Machine-learning estimates, not calculations

{"formula": "monoclinic hafnium oxide", "case": "pair made of W substituting for Hf and Si substituting for O", "xc": "ML-estimated hybrid DFT (HSE06)", "remark": "shallow levels aren't counted", "charge-state transition level (+4/+6) referenced to the VBM [eV]": 2.07}